Learned estimates of DFT results for possibly hypothetical materials (not first-principles results):

ML-HSE06 hybrid DFT predicts that RuSr2Rb3O6 (C2/m) has an estimated energy gap of 2.89 eV. ML-HSE06 hybrid DFT gives BaZr(BO3)2 (R-3) an estimated energy gap of 6.11 eV. ML-HSE06 hybrid DFT gives InAg4Mg5 (P4/mmm) an estimated energy gap of 0.00 eV. ML-HSE06 hybrid DFT gives MgPt8(PO4)12 (P1) an estimated energy gap of 1.13 eV. ML-HSE06 hybrid DFT predicts that InCa11P9 (Iba2) has an estimated energy gap of 2.00 eV. ML-HSE06 hybrid DFT gives In7GaAl8As16 (P-4) an estimated energy gap of 1.62 eV. ML-HSE06 hybrid DFT predicts that NpLi6As17O48 (C2) has an estimated energy gap of 2.85 eV. ML-HSE06 hybrid DFT predicts that (OF3)(VF6) (P63) has an estimated energy gap of 3.69 eV. ML-HSE06 hybrid DFT gives Rb3PuO4 (P2/c) an estimated energy gap of 2.87 eV. ML-HSE06 hybrid DFT predicts that RbCd3CoS5 (P213) has an estimated energy gap of 2.21 eV. ML-HSE06 hybrid DFT predicts that Gd2WN4 (Pbam) has an estimated energy gap of 1.46 eV. ML-HSE06 hybrid DFT gives Zn4SiSe6 (Pban) an estimated energy gap of 2.56 eV. ML-HSE06 hybrid DFT predicts that Re2La2O7 (Fd-3m) has an estimated energy gap of 2.33 eV. ML-HSE06 hybrid DFT gives AlPbMg14O16 (Pmmm) an estimated energy gap of 0.00 eV. ML-HSE06 hybrid DFT predicts that Ca4GaTaO8 (P21/c) has an estimated energy gap of 5.57 eV. ML-HSE06 hybrid DFT predicts that Ga6Cs2Te16Se3 (Imm2) has an estimated energy gap of 1.44 eV. ML-HSE06 hybrid DFT predicts that RbVWO5F2 (Pm) has an estimated energy gap of 3.67 eV. ML-HSE06 hybrid DFT gives Hf3Ti12WO32 (P1) an estimated energy gap of 1.35 eV. ML-PBE0 predicts that Ba(C2)2 (P-1) has an estimated energy gap of 0.31 eV. ML-GW (G₀W₀@r2SCAN) gives KLiN2O6 (P-42_1m) an estimated energy gap of 8.15 eV. ML-HSE06 hybrid DFT gives ReZrSr2O6 (C2/m) an estimated energy gap of 1.95 eV. ML-HSE06 hybrid DFT predicts that MnLi2Cl5 (I4mm) has an estimated energy gap of 1.98 eV. ML-HSE06 hybrid DFT predicts that GaSeI (Pca2_1) has an estimated energy gap of 2.81 eV. ML-HSE06 hybrid DFT gives C11H15CuSb3O5 (P-1) an estimated energy gap of 3.24 eV.